# Machine-learning estimates (not calculations)

ML-r²SCAN run on BaScPd (P4/nmm) finished: ħω_p = 2.75 eV
ML-r²SCAN run on Ca3P2Zn (P4/mmm) finished: ħω_p = 2.29 eV
ML-r²SCAN run on SrSc2RuSb (P21/m) finished: ħω_p = 2.15 eV
ML-r²SCAN run on SbMgAg4In2 (R-3m) finished: ħω_p = 5.82 eV